compound & symmetry & system & functional & remark & result \\
\hline
BaBr2·2H2O & C2/c & - & ML-r2SCAN & - & high-frequency dielectric constant ε$_{∞}$ (r2SCAN) 3.0 \\
Y$_{3}$Tl$_{7}$O$_{14}$ & No. 8 & - & ML-r2SCAN & - & formation energy per atom -1.7 eV atom⁻¹ \\
CuZnO$_{2}$ & No. 53 & - & ML-GW (G₀W₀@r2SCAN) & - & predicted energy band gap 2.0 eV \\
In0.9375Ga0.0625As/InAs0.625P0.1875Sb0.1875 on InP(110) & - & - & ML-HSE06 with spin–orbit coupling & this method failed a lab check & conduction band offset E$_{c}$(InAs$_{0.625}$P$_{0.1875}$Sb$_{0.1875}$) − E$_{c}$(In$_{0.9375}$Ga$_{0.0625}$As) 0.1 eV \\
Ti$_{6}$VRh$_{5}$ & No. 71 & - & ML-r2SCAN & - & incompressibility 193 GPa \\
LaNi$_{3}$GeSb$_{2}$P & No. 65 & (001)-oriented surface & an ML model of the study of adsorption in HSE06+D4 (starting from r2SCAN's structures) & - & ΔE_H* (HSE06+D4) -0.2 eV \\
LiNi$_{4}$Al$_{3}$ & No. 8 & (20-1)-oriented surface & ML-r2SCAN & - & workfunction 3.9 eV \\
MgBeSi & No. 216 & - & ML-r2SCAN & - & intraband plasma energy at the r2SCAN level 1.8 eV \\
Li$_{4}$MgInAu$_{2}$ & No. 160 & - & ML-r2SCAN & - & incompressibility 51 GPa \\
BaH22C18Br4N3 & P-1 & - & ML-r2SCAN+rVV10 & - & CBM effective mass 8 mₑ \\
Sn$_{3}$Mo$_{2}$O$_{9}$ & No. 5 & - & ML-r2SCANh & - & electronic dielectric constant 5.4 \\
SrSn$_{0.75}$Zr$_{0.25}$O$_{3}$/LaScO$_{3}$ heterojunction, strained to SrTiO$_{3}$ (001) & - & - & an ML model of a dielectric-dependent hybrid with spin–orbit coupling & this method failed a lab check & valence band offset E$_{v}$(SrZr$_{0.25}$Sn$_{0.75}$O$_{3}$) − E$_{v}$(LaScO$_{3}$) -0.8 eV \\
BeH$_{2}$F$_{6}$ & No. 15 & - & ML-HSE06 & - & predicted energy band gap 7.1 eV \\
Ga$_{0.5}$In$_{0.5}$As/In$_{0.5625}$Ga$_{0.4375}$P$_{0.375}$Sb$_{0.625}$ heterojunction, strained to InP (001) & - & - & ML-HSE06 with spin–orbit coupling & this method failed a lab check & conduction band offset E$_{c}$(In$_{0.5625}$Ga$_{0.4375}$P$_{0.375}$Sb$_{0.625}$) − E$_{c}$(In$_{0.5}$Ga$_{0.5}$As) 0.5 eV \\
Mg-doped Pt at 550 K & - & - & ML-r2SCAN & - & free energy of grain boundary segregation 0.0 eV \\
Na$_{2}$Li(NH$_{2}$)$_{3}$ & No. 84 & $\mathrm{C_{N}}$ center & ML-r2SCAN with HSE06 band edges & further charges may be stable & transition level ε(0/−) measured from the VBM 2.9 eV \\
HfC deposited on CdZnTe$_{2}$ (110) & - & - & ML-r2SCAN & - & interfacial energy 1.0 J m-2 \\
monoclinic CuS$_{3}$SnY & P2$_{1}$/m & - & ML-rev-vdW-DF2 & - & formation energy per atom -1.1 eV atom⁻¹ \\
LaAlO$_{3}$ (lanthanum aluminate) & No. 62 & one aluminum and one lanthanum atom with their lattice sites swapped, charge: 0 & ML-r2SCAN & - & site-exchange energy for two neighboring atoms 7.7 eV \\
Tl$_{4}$Fe$_{9}$Te$_{2}$Ru$_{3}$S$_{30}$ & No. 148 & - & ML-r2SCAN+rVV10 & - & CBM effective mass 2.2 mₑ \\
C12H16CuF2O8 & P-1 & - & ML-r2SCAN+rVV10 & - & CBM effective mass 28 mₑ \\
Sr$_{4}$Al$_{3}$ & No. 139 & (211)-oriented surface & ML-r2SCAN & - & surface energy 0.6 J m-2 \\
KBi$_{2}$CuS$_{4}$ & No. 36 & (130)-oriented surface, from the bulk band edges & ML-r2SCAN & - & IP 4.4 eV \\
HfTe$_{2}$/ML PtSe$_{2}$ junction & - & - & ML-r2SCAN+rVV10 with HSE06 band edges & this method failed a lab check & electron barrier height 0.8 eV \\
Y$_{0.5}$Bi$_{0.5}$Al$_{0.25}$In$_{0.75}$O$_{3}$/Sr$_{0.5}$Ba$_{0.5}$ZrO$_{3}$ heterojunction, strained to GdScO$_{3}$ (001) & - & - & an ML model of a dielectric-dependent hybrid with spin–orbit coupling & this method failed a lab check & conduction band offset E$_{c}$(Ba$_{0.5}$Sr$_{0.5}$ZrO$_{3}$) − E$_{c}$(Y$_{0.5}$Bi$_{0.5}$Al$_{0.25}$In$_{0.75}$O$_{3}$) 0.1 eV \\
Cs3Re3S4I4 & Pmmm & - & ML-r2SCAN+rVV10 & - & hole effective mass m$_{h}$* 6 mₑ \\
Ga$_{2}$P$_{3}$N$_{7}$ & No. 18 & neutral $\mathrm{V_{P}}$ center, in the phosphorus-rich limit & ML-r2SCAN & - & defect formation enthalpy ΔH$_{f}$ 7.5 eV \\
La$_{2}$Ni$_{3}$ deposited on AlN (0001) & - & - & ML-r2SCAN with HSE06 band edges & this method failed a lab check & electron barrier height 2.6 eV \\
Pt3Sn(111) on Pd2Si(0001) (Fe2P structure) & - & - & ML-r2SCAN+rVV10 & this method failed a lab check & work of separation W$_{sep}$ 2.9 J m-2 \\
orthorhombic BaAg$_{2}$ (011) covered by cubic Nb$_{3}$Sn (111) & - & - & ML-r2SCAN+rVV10 & this method failed a lab check & work of separation W$_{sep}$ 1.9 J m-2 \\
Ac$_{3}$Al$_{4}$C$_{2}$Br$_{3}$O$_{5}$ & No. 63 & - & ML-PBEsol+U & - & ε$_{s}$ 16 \\
amorphous Si61La39 oxide & - & - & ML-r2SCAN & a learned potential made the glass & energy of formation -3.3 eV atom⁻¹ \\